| formula | space group | case | method | remark | result |
|---|---|---|---|---|---|
| monoclinic C₁₅H₁₅IN₂O₄ | Cc | - | ML-DFT (r2SCAN) | - | mean κ_lat at 300 K with no phonon–isotope scattering (r2SCAN phonon BTE) 1.12 W m-1 K-1 |
| orthorhombic SiSe₂ | Ibam | bromine at the selenium position | ML-r²SCAN+rVV10 with HSE06 band edges | further charges may be stable | acceptor level (0/−1) above E_v 1.99 eV |
| Si/GaAsP (P content 62.5%) interface, coherently strained to (001)-oriented Ge | - | - | ML-HSE06 + SOC | this method failed a lab check | band offset CBM(GaAs₀.₃₇₅P₀.₆₂₅) − CBM(Si) 0.81 eV |
| cubic Ti₃N₄ | Fd3̄m | - | ML-DFT (r2SCAN) | - | mean κ_lat at 300 K with no phonon–isotope scattering (r2SCAN phonon BTE) 5.7 W m-1 K-1 |